Estimated by a model fitted to DFT

monoclinic HfO2 (space group P21/c), Si on Hf's site next to interstitial vanadium (V, which isn't a vacancy) by ML-HSE (remark: shallow levels aren't counted) → (3-/2-) defect level above the top of the valence band 5.47 eV
indium phosphide, Mn–Sb defect pair (Mn_i–Sb_In) by surrogate HSE (remark: shallow levels aren't counted) → (0/+) defect level above the top of the valence band 1.25 eV
h-boron nitride (space group P63/mmc, #194), Li–O defect pair (Li_i–O_N) by estimated HSE (remark: shallow levels aren't counted) → (+/2+) defect level above the top of the valence band 2.46 eV
4H-silicon carbide, Ni–Si defect pair (Ni_i–Si_C) by ML-HSE (remark: shallow levels aren't counted) → (+/2+) defect level above the top of the valence band 0.65 eV
wurtzite GaN (space group P63mc), As on N's site next to interstitial Fe by ML-predicted HSE (remark: shallow levels aren't counted) → (0/+) defect level above the top of the valence band 2.67 eV
alpha-quartz silica (space group P3221, #154), vacancy–Si defect pair (Vac_Si–Si_O) by ML-predicted HSE (remark: shallow levels aren't counted) → (-/0) defect level above the top of the valence band 4.96 eV
silicon, Ni–Cr defect pair (Ni_i–Cr_i) by ML-predicted HSE (remark: shallow levels aren't counted) → (0/+) defect level above the top of the valence band 1.06 eV
monoclinic zirconia (space group P21/c, #14), Na–La defect pair (Na_Zr–La_Zr) by ML-HSE (remark: shallow levels aren't counted) → (0/+) defect level above the top of the valence band 0.63 eV